Read every value below as a machine-learned estimate of what the stated method would give, not as a calculation or measurement. Some random noise has been added.

We consider tantalum at an interstitial site at an interface site in the HfN/Si(110) stack (remark: an idealized interface), for which the surrogate r2SCAN segregation energy (energy change on moving the dopant from inside the semiconductor to its most stable interface site) is -1.76 eV.
Density functional theory with surrogate HSE06 puts the pair binding energy (neutral pair from neutral constituents, positive = bound) for a Bi substitutional on Be paired with the Fe interstitial (Bi<sub>Be</sub>–Fe<sub>i</sub>) in bromellite (BeO) at -0.21 eV.
Modelling TiN(001) deposited over 0.58 ML of magnesium on MgTiO3(10-14) (remark: not checked against measurements) with surrogate r2SCAN, one finds that the relaxed work of separation is 0.7 J/m^2.
Using surrogate r2SCAN, we find that the interfacial dopant segregation energy for beryllium on the Ge sublattice sitting between the HfW2 film and the Ge(001) surface (remark: an idealized interface) is -1.39 eV.
Surrogate HSE06 predicts the neutral-state binding energy for the nearest-neighbour configuration of an extra zirconium atom on the monolayer and an added ruthenium atom on top of the layer in 1L-MoS2 to be about 2.1 eV.
Our surrogate r2SCAN+rVV10 estimate of the impurity-modified work of separation for Sb(0001) on GaN(11-20) with 12.3 atoms of oxygen per square nanometre where the two meet (remark: this method failed its lab check) is 0.44 J/m^2.
System: substitutional phosphorus at the TiSe/Si(001) interface (remark: an idealized interface); functional: surrogate r2SCAN; bulk-to-interface segregation energy: about -1.7 eV.
[surrogate HSE06] The binding energy (positive if they attract) (between neutral defects) for the nitrogen–iron complex (N(i)–Fe(Si)) in zincblende SiGe (alloy in an ordered configuration) is 1.8 eV.
In this work, the segregation energy for Y0.8Al0.2O1.5 on Si(001) with the zirconium interstitial at the interface (remark: an idealized interface; a learned potential made the glass) at the surrogate r2SCAN level is -2.25 eV.
Surrogate HSE06 | an oxygen monovacancy complexed with interstitial cobalt in tetragonal SnO | binding energy of the complex for neutral pair from neutral constituents (isolated defects minus complex) | 0.61 eV
System: the $\mathrm{Au_{Al}}$-$\mathrm{Ru_{i}}$ associate in θ-alumina; functional: surrogate HSE06; binding energy (positive if they attract) (between neutral defects): 5.8 eV.
The predicted bulk-to-interface transfer energy (dopant energy at the best interface site minus that in the semiconductor) for the Pt5Ga3/SiGe(110) heterointerface hosting a substitutional gallium atom (remark: an idealized interface), using surrogate r2SCAN, is -0.42 eV.
In surrogate r2SCAN, the segregation energy (energy change on moving the dopant from inside the semiconductor to its most stable interface site) associated with an interface between V and Si(110) containing substitutional arsenic on the Si site (remark: an idealized interface) is about -0.56 eV.
In the case of one indium atom in place of a host Ge atom at an interface site in the Hf5Si3 (Mn5Si3 type)/Ge(111) stack (remark: an idealized interface), the segregation energy per atom (most stable interface position minus a position inside the semiconductor) from surrogate r2SCAN is -0.6 eV.
Note that the surrogate r2SCAN segregation energy (best interface site versus semiconductor bulk, negative values favour pile-up) for substitutional gallium on the Si site at the plane of contact between ScPt and SiGe(001) (remark: an idealized interface) is about -1.0 eV.
